Q: What does ML-HSE06 give for SrAg2RuF8 (P-1)?
A: The predicted band gap is 2.3 eV.

Task: estimate the ML-HSE06 result for the (10-11) surface of KVTeO6 (P-31c) (from the bulk band edges).
Answer: ionization potential 8.2 eV

Q: What does ML-r2SCAN give for Y8GeAs4S3 (R-3m)?
A: The plasma frequency is 4.1 eV.

Task: estimate the ML-r²SCAN+rVV10 with HSE06 band edges result for I4/mmm Gd2BiO2(001) on P4/nmm BaHI(001) (remark: this method failed a lab check; 4f levels left out).
Answer: electron barrier 0.7 eV

Task: estimate the ML-r2SCAN result for neutral V_Ir in Y3IrSn2 (Pnma) (under iridium-rich conditions).
Answer: defect formation energy 1.7 eV

Q: What does ML-r2SCAN give for the interface between TaB2 and Si (110), with interfacial Te?
A: The interface energy is 1.3 J/m².

Q: What does ML-r2SCAN give for Ni3PtSi3 (C2/m)?
A: The energy of formation is -0.5 eV per atom.

Q: What does ML-r2SCAN give for the interface between crystalline AlTa and HfO2 (remark: a learned potential made the glass; this method failed a lab check)?
A: The effective work function is 3.7 eV.